Estimated by a model fitted to DFT

2H-molybdenum(IV) sulfide (P6$_3$/mmc, no. 194), (Re$_{Mo}$–Co$_{i}$) defect complex
functional: ML-HSE06
remark: shallow levels aren't counted
(+2/+1) level relative to the valence band maximum: 0.46 eV

α-quartz silicon(IV) oxide (P3$_2$21, no. 154), (Be$_{Si}$–Ga$_{O}$) defect complex
functional: estimated HSE06
remark: shallow levels aren't counted
(+1/0) level relative to the valence band maximum: 3.73 eV

zinc-blende GaP (F-43m), interstitial H next to interstitial vanadium (V, which isn't a vacancy)
functional: ML-HSE06
E$_b$ (energy cost of separating the pair) for H$_{i}^{+1}$ + vanadium$_{i}^{+1}$ -> (H$_{i}$-vanadium$_{i}$)$^{+2}$: 0.2 eV

zinc-blende SiGe (F-43m, no. 216), (Al$_{Si}$–H$_{i}$) defect complex, alloy in an ordered configuration
functional: ML-HSE06
E$_b$ (energy cost of separating the pair) for n-type limit, E$_F$ = E$_c$: -0.31 eV

bixbyite In2O3 (Ia-3), Ca on In's site next to Nb on In's site
functional: estimated HSE06
E$_b$ (energy cost of separating the pair) for Ca$_{In}^{-1}$ + Nb$_{In}^{+2}$ -> (Ca$_{In}$-Nb$_{In}$)$^{+1}$: 1.01 eV

HfO2 (Pca21), P on Hf's site next to Si on O's site
functional: ML-predicted HSE06
E$_b$ (energy cost of separating the pair) for P$_{Hf}^{-3}$ + Si$_{O}^{-2}$ -> (P$_{Hf}$-Si$_{O}$)$^{-5}$: 0.55 eV

wurtzite aluminium nitride (P6$_3$mc, no. 186), (Ga$_{Al}$–Cl$_{i}$) defect complex
functional: surrogate HSE06
E$_b$ (energy cost of separating the pair) for Ga$_{Al}^{0}$ + Cl$_{i}^{-1}$ -> (Ga$_{Al}$-Cl$_{i}$)$^{-1}$: 0.23 eV

tetragonal tin(II) oxide, (Ba$_{Sn}$–K$_{Sn}$) defect complex
functional: ML-predicted HSE06
remark: shallow levels aren't counted
(0/-1) level relative to the valence band maximum: 0.26 eV

MgO (Fm-3m), Ga on Mg's site next to Te on O's site
functional: ML-predicted HSE06
remark: shallow levels aren't counted
(+2/+1) level relative to the valence band maximum: 0.97 eV

monoclinic gallia, (Ga$_{i}$–O$_{i}$) defect complex
functional: ML-HSE06
remark: shallow levels aren't counted
(+3/+1) level's depth below the conduction band minimum: 2.46 eV

wurtzite beryllium monoxide, P$_{i}$ migration, q = +5
functional: ML-predicted HSE06
migration barrier: 3.25 eV

cubic Y2O3 (Ia-3), C on Y's site next to interstitial O
functional: ML-estimated HSE06
E$_b$ (energy cost of separating the pair) for neutral pair from neutral constituents: 3.23 eV

rhombohedral lanthanum aluminum oxide, Se$_{i}$ migration, q = +1
functional: surrogate r²SCAN
migration barrier: 1.55 eV

diamond cubic elemental silicon (Fd-3m, no. 227), (Sb$_{Si}$–Cu$_{i}$) defect complex
functional: ML-HSE06
remark: shallow levels aren't counted
(+2/+1) level's depth below the conduction band minimum: 0.51 eV

alpha-aluminium oxide (R-3c, no. 167), (C$_{O}$–Na$_{i}$) defect complex
functional: ML-predicted HSE06
E$_b$ (energy cost of separating the pair) for C$_{O}^{0}$ + Na$_{i}^{+1}$ -> (C$_{O}$-Na$_{i}$)$^{+1}$: 0.4 eV

Sc2O3 (Ia-3), Cu migration by the interstitial mechanism, bixbyite, charge +1
functional: estimated r²SCAN
migration barrier: 0.71 eV

zinc-blende InP (F-43m), Sc on In's site next to Zn on In's site
functional: ML-HSE06
E$_b$ (energy cost of separating the pair) for Sc$_{In}^{0}$ + Zn$_{In}^{-1}$ -> (Sc$_{In}$-Zn$_{In}$)$^{-1}$: -0.01 eV

SnO2 (P42/mnm), Br migration by the interstitial mechanism, rutile, charge +3
functional: ML-predicted r²SCAN
migration barrier: 1.24 eV

CaF2 (Fm-3m), Br migration by the interstitial mechanism, fluorite-type, charge -1
functional: estimated r²SCAN
migration barrier: 0.88 eV

beta-trisilicon tetranitride, (C$_{N}$–C$_{Si}$) defect complex
functional: estimated HSE06
remark: shallow levels aren't counted
(+1/0) level relative to the valence band maximum: 1.88 eV

α-gallium mononitride, (Cl$_{N}$–In$_{Ga}$) defect complex
functional: estimated HSE06
E$_b$ (energy cost of separating the pair) for Cl$_{N}^{0}$ + In$_{Ga}^{0}$ -> (Cl$_{N}$-In$_{Ga}$)$^{0}$: 0.25 eV

zinc-blende gallium(III) antimonide (F-43m, no. 216), (P$_{Ga}$–Zn$_{Ga}$) defect complex
functional: estimated HSE06
E$_b$ (energy cost of separating the pair) for p-type limit, E$_F$ = E$_v$: 0.47 eV

hafnium zirconate (HfZrO$_4$) (Pc, no. 7), (C$_{O}$–P$_{Zr}$) defect complex, alloy in an ordered configuration
functional: surrogate HSE06
E$_b$ (energy cost of separating the pair) for C$_{O}^{-2}$ + P$_{Zr}^{-1}$ -> (C$_{O}$-P$_{Zr}$)$^{-3}$: 0.84 eV

sphalerite zinc telluride, (Ca$_{Zn}$–Sc$_{Zn}$) defect complex
functional: surrogate HSE06
remark: shallow levels aren't counted
(+1/-1) level relative to the valence band maximum: 2.01 eV